Task: estimate the ML-r2SCAN result for SrPt₃Al₂ in No. 191.
Answer: compression modulus 142 GPa